amorphous Zn0.63Si0.37O1.37; ML-DFT-r2SCAN (remark: a learned potential made the glass); static k value: 8.7
amorphous B0.52Si0.3Zr0.13La0.05O1.72; ML-DFT-r2SCAN (remark: a learned potential made the glass); static k value: 6.01
amorphous Zn0.51In0.38Sn0.11Ox; ML-DFT-r2SCAN (remark: a learned potential made the glass); static k value: 14.8
amorphous Ga0.48Hf0.32Nb0.1Sn0.1O1.81; ML-DFT-r2SCAN (remark: a learned potential made the glass); static k value: 15.1
amorphous Ta0.44P0.22Al0.2La0.14O2.16; ML-DFT-r2SCAN (remark: a learned potential made the glass); static k value: 12.2
amorphous Si0.59Ta0.41O2.21; ML-DFT-r2SCAN (remark: a learned potential made the glass); static k value: 7.7
amorphous Te63Ti37 oxide; ML-DFT-r2SCAN (remark: a learned potential made the glass); static k value: 24.2
amorphous Al0.48Ga0.38Ti0.14O1.57; ML-DFT-r2SCAN (remark: a learned potential made the glass); static k value: 11.4
amorphous Sn74Si13Zn9Sb4 oxide; ML-DFT-r2SCAN (remark: a learned potential made the glass); static k value: 13.3
amorphous Te0.64W0.36O2.36; ML-DFT-r2SCAN (remark: a learned potential made the glass); static k value: 23.2
amorphous Al71Si19Au10 oxide; ML-DFT-r2SCAN (remark: a learned potential made the glass); static k value: 8.0
amorphous Ta45Ge35Nb20 oxide; ML-DFT-r2SCAN (remark: a learned potential made the glass); static k value: 13.5